Formula, Symmetry, System, Functional, Remark, Result
Sr3C4Te, "Cc, #9", for T = 300 K, ML-DFT-r2SCAN, -, isotopically pure lattice thermal conductivity 1.42 W m-1 K-1
Ir2Co, "I4/mmm, #139", (110)-oriented surface, ML-DFT-r2SCAN, -, specific surface energy 2.60 J/m2
NaEuP3O9, "P-1, #2", -, ML-DFT-HSE06, -, optical dielectric constant 2.44
"junction between YScO3 and SrTiO3, coherently strained to (001)-oriented GdScO3", -, -, an ML model of a dielectric-dependent hybrid+SOC, this method failed a lab check, valence band lineup (YScO3 measured from SrTiO3) -0.27 eV
"tetragonal InGaAs2(100) [zincblende (110)]/cubic CdTe(100), lattice match 2", -, -, ML-r2SCAN+rVV10 with HSE06 band edges, -, valence band lineup (InGaAs2 measured from CdTe) 0.28 eV
Mg22Si15Ti3.7O59.3 glass, -, -, ML-DFT-r2SCAN, a learned potential made the glass, ΔE_form -2.96 eV/atom
CaZnIn, "Pnma, #62", "neutral V_Ca defect, Ca-rich conditions", ML-DFT-r2SCAN, -, formation energy E_f 2.35 eV
La5MnCu2BiTe7, "I4/mcm, #140", -, ML-r2SCAN+D4, -, predicted VBM–CBM gap 0.15 eV
"junction between AlAs1−xPx (x = 0.1875) and Ge1−xSnx (x = 0.09375), coherently strained to (001)-oriented GaAs", -, -, ML-HSE06+SOC, this method failed a lab check, valence band lineup (AlAs0.8125P0.1875 measured from Ge0.90625Sn0.09375) -1.51 eV
Sb in the Ta matrix (T = 700 K), -, -, ML-DFT-r2SCAN, -, Gibbs energy of GB segregation -0.70 eV
NaTiPdAgBi2, "I212121, #24", -, ML-DFT-r2SCAN, -, average electron effective mass 1.06 m_0
LaInO3/LaAl0.25Sc0.75O3 on BiInO3(001), -, -, an ML model of a dielectric-dependent hybrid+SOC, this method failed a lab check, conduction band lineup (LaAl0.25Sc0.75O3 measured from LaInO3) 1.14 eV
Nb5N2, "C2221, #20", -, ML-DFT-r2SCAN, -, E_f -0.84 eV/atom
In22.4Ga8Sn4.8Zn4.8O60 glass, -, -, ML-r2SCAN+rVV10, a learned potential made the glass, ρ 6.46 g/cm3
NiZn/Si(111) Schottky junction, -, -, ML-DFT-r2SCAN, -, interfacial energy σ 0.07 J/m2
Sr11Lu24HgO48, "Imm2, #44", (010)-oriented surface, ML-DFT-r2SCAN, -, VBM depth below vacuum 4.80 eV
La4Ni2Sn5, C2/m, -, ML-DFT-r2SCAN, -, E_f -0.75 eV/atom
K4Si23, "P3m1, #156", -, ML-DFT-r2SCAN, -, E_f -0.01 eV/atom
Na2ZnV2O7, P-421m, -, ML-DFT-r2SCAN, -, hole effective mass mh* 5.3 m_0
Mg(0001)/ζ-Fe2N-type Mo2C(101) interface, -, -, ML-r2SCAN+rVV10, this method failed a lab check, work of interfacial separation per unit area 2.60 J/m2
Rb3AsSe4, Pmn21, -, ML-DFT-r2SCAN, -, shear modulus 5.8 GPa
Si16.5Al14.7Zr4.7O64.2 glass, -, -, ML-r2SCAN+rVV10, a learned potential made the glass, per-atom formation energy -3.12 eV/atom
diindium selenide (In2Se), "P-3m1, #164", -, ML-optB86b-vdW, -, predicted VBM–CBM gap 0.00 eV
K2HoYTe4, "C2/c, #15", -, ML-DFT-r2SCAN, -, shear modulus 19.6 GPa
Na17NbSi14O39, "P21, #4", -, ML-DFT-HSE06, -, predicted VBM–CBM gap 5.55 eV
RaNbO3, Pm-3m, -, ML-DFT-r2SCAN, -, shear modulus 100 GPa
platinum (Pt), -, dilute limit of Ga doping, ML-DFT-r2SCAN, -, solution energy relative to the elemental solute -1.84 eV
La2MnVS6, P21/c, -, ML-DFT-r2SCAN, -, bulk modulus B0 76 GPa
orthorhombic SrGd2O4(001)/cubic PbSe(110), -, -, ML-r2SCAN+rVV10 with HSE06 band edges, 4f levels left out, valence band lineup (SrGd2O4 measured from PbSe) -2.16 eV
Fm-3m Rh(110) on P4/nmm BiOBr(001), -, -, ML-r2SCAN+rVV10, this method failed a lab check, interface separation energy 0.84 J/m2
DyB2N16, "Cmmm, #65", -, ML-DFT-r2SCAN, -, E_f 0.01 eV/atom
U2Mo3Se9S6, "P21/c, #14", (101)-oriented surface, an ML model of the study of adsorption in HSE06 (starting from r2SCAN's structures), -, HSE06 ΔE_ads(H) -0.03 eV